Mg2TiMn2GeO8 (space group P4122); ML-r2SCAN (remark: without LO-TO splitting); highest zone-center phonon 717 cm⁻¹
dibarium ferrite (Ba₂Fe₂O₅) (space group No. 12); ML-HSE06; electronic permittivity 4.12
gallium arsenide/In₀.₁₂₅Ga₀.₈₇₅As₀.₇₅Sb₀.₂₅ interface, coherently strained to (001)-oriented GaP; ML-HSE06 with spin–orbit coupling (remark: this method failed a lab check); electron barrier from the first layer into the second -0.23 eV
copper(001) on rutile-structured titanium dioxide (101); ML-r²SCAN+rVV10 (remark: this method failed a lab check); work of separation 1.18 J/m²
Mg₂HfYV₄ (space group No. 123); ML-r2SCAN; plasma frequency 2.16 eV
K₂RbLi₆P₃S₁₂ (space group No. 121), substitutional cerium impurity at the lithium site; ML-DD-RSH-CAM (remark: further charges may be stable); transition level above valence band (+1/0) 3.80 eV
indium vanadate-III, hydrogen at an interstitial site; ML-r²SCAN with HSE06 band edges (remark: further charges may be stable); transition level above valence band (+1/0) 3.23 eV
CaCoPt₅As (112) surface (space group No. 123); ML-RPBE; adsorption energy of OH by RPBE 0.01 eV
silicon carbide (110) [F-43m]/orthorhombic molybdenum trioxide (100) interface; ML-r²SCAN+rVV10 with HSE06 band edges; valence offset (film less substrate) 1.81 eV
Cs₃KTl₄Pt₂O₁₂ (space group No. 12); ML-r2SCAN; electron effective mass 0.65 electron masses
hexagonal zirconium(0001) covered by rock-salt nickel oxide (100); ML-r²SCAN+rVV10 (remark: this method failed a lab check); work of separation 3.51 J/m²
NaGdCr₂O₈ (space group No. 119); ML-r2SCAN; bulk modulus 78 GPa